Within ML-r²SCAN, BaSr2Zr3Al6O18 (0 1 0) in C2/c, no. 15 is found to have a directionally averaged tensile surface stress of 0.03 N/m.
The (001) surface of Hf2As in I4/mmm was studied in ML-r²SCAN, where its directionally averaged tensile surface stress equals 0.74 N/m.
Within ML-r²SCAN, Mg2ZnO3 (2 0 -1) in Cc, no. 9 is found to have a directionally averaged tensile surface stress of -0.97 N/m.
ordered CuGa0.5Al1.5 (1 0 0) in P-4m2, no. 115 was studied in ML-r²SCAN, where its directionally averaged tensile surface stress equals 0.62 N/m.